Surrogate-model predictions

I-42d CdSnP2 (101) deposited on F-43m ZnTe (110) | ML-r2SCAN+rVV10 | interface separation energy 0.63 J/m²
P63/mmc Ti3SiC2(0001) on P6/mmm YSi2(10-11) | ML-r2SCAN+rVV10 | interface separation energy 3.52 J/m²
Pm-3m Ni3Si(100) on F-43m BN(100) | ML-r2SCAN+rVV10 (remark: this method failed a lab check: work of separation) | interface separation energy 3.94 J/m²
P-3m1 HfTe2 (0001) deposited on I-42d CuGaSe2 (110) | ML-r2SCAN+rVV10 (remark: this method failed a lab check: work of separation) | interface separation energy 0.22 J/m²
F-43m SiGe (110) deposited on R-3m RbLaO2 (10-14) | ML-r2SCAN+rVV10 | interface separation energy 0.7 J/m²
Fm-3m ScS (100) deposited on Fd-3m YIr2 (100) | ML-r2SCAN+rVV10 | interface separation energy 2.36 J/m²
I4/mcm Hf2Si (001) deposited on I4/mmm Ba2SnO4 (001) | ML-r2SCAN+rVV10 (remark: this method failed a lab check: work of separation) | interface separation energy 1.42 J/m²
Fm-3m Pt (111) deposited on Cmcm NiB (110) | ML-r2SCAN+rVV10 | interface separation energy 3.62 J/m²
Fm-3m Ac(111) on P4/nmm Ba2OTe(001) | ML-r2SCAN+rVV10 (remark: this method failed a lab check: work of separation) | interface separation energy 0.54 J/m²
R-3m NaInSe2 (10-11) deposited on P4/nmm LaCuOS (001) | ML-r2SCAN+rVV10 | interface separation energy 0.96 J/m²
P6/mmm AlB2 (10-11) deposited on C2/c VS4 (11-1) | ML-r2SCAN+rVV10 (remark: this method failed a lab check: work of separation) | interface separation energy 1.76 J/m²
Ta(110) on MoO3(100) (molybdite structure) | ML-r2SCAN+rVV10 (remark: this method failed a lab check: a work of adhesion's change between two substrates) | work of interfacial separation per unit area 3.43 J/m²
P63/mmc Ta2GaC(0001) on P63/mmc MnAs(10-10) | ML-r2SCAN+rVV10 | interface separation energy 3.16 J/m²
NbN (110) with an Au (111) overlayer | ML-r2SCAN+rVV10 (remark: this method has passed no lab check, and failed one on pairs that react) | work of interfacial separation per unit area 2.66 J/m²
Pm-3m CuAu3 (111) deposited on Pm-3m LaSn3 (111) | ML-r2SCAN+rVV10 | interface separation energy 1.97 J/m²
P-43m Cu3NbS4 (100) deposited on Fm-3m AgCl (100) | ML-r2SCAN+rVV10 | interface separation energy 0.87 J/m²
P-6m2 LiPd (10-11) deposited on P42/mnm MoO2 (100) | ML-r2SCAN+rVV10 | interface separation energy 2.42 J/m²
I4/mcm Cr5B3 (112) deposited on R-3m Bi2Te2S (0001) | ML-r2SCAN+rVV10 (remark: this method failed a lab check: work of separation) | interface separation energy 2.42 J/m²
P-6m2 NbN(10-12) on P4/mmm MnAl(001) | ML-r2SCAN+rVV10 | interface separation energy 4.01 J/m²
Pm-3m RuAl (100) deposited on Fm-3m Cu (100) | ML-r2SCAN+rVV10 | interface separation energy 3.85 J/m²
Im-3m K (110) deposited on Fd-3m YPt2 (111) | ML-r2SCAN+rVV10 | interface separation energy 1.34 J/m²
Pm-3m TmIn3(110) on Fd-3m LaNi2(111) | ML-r2SCAN+rVV10 | interface separation energy 2.45 J/m²
Fddd TiSi2 (001) deposited on P63/mmc Ti2GaC (0001) | ML-r2SCAN+rVV10 | interface separation energy 4.32 J/m²
Pm-3m NbRh3(100) on P63/m Nb3Te4(10-10) | ML-r2SCAN+rVV10 | interface separation energy 2.4 J/m²